1. Y2Ir3FeAl4 (P-4m2): ML-r²SCAN states at Fermi level with spin-orbit coupling 0.544 per eV per atom
2. orthorhombic Hf3 P4 Rh4 (Immm): ML-r²SCAN density 10.9 g/cm³
3. Zn(NH3)2(NH2)I (Pn-3): ML-r2SCAN with spin–orbit coupling conduction spin splitting 0.0 meV
4. tetragonal Cu2 Mg1 P4 Sc1 (P4mm): ML-r²SCAN volume 15.7 Å³/atom
5. tetragonal As3 Mn4 Zr1 (P4/mmm): ML-r²SCAN hydrostatic bulk modulus 75 GPa
6. In6GaCu6Ni2 (R-3): ML-r²SCAN highest plasma frequency 6.17 eV
7. orthorhombic Nb1 Rb2 Se3 (Cmcm): ML-r2SCAN+rVV10 cohesive energy 4.02 eV/atom
8. Sn3Pt4 (R-3): ML-r²SCAN bulk over shear modulus 4.12